Estimates from a network trained on simulations for real and hypothetical materials (not first-principles results).

ML-r2SCAN + spin-orbit coupling run on Rb2ZrSe3 (space group Cmcm) finished: valence-band spin-splitting coefficient α = 0.000 eV Å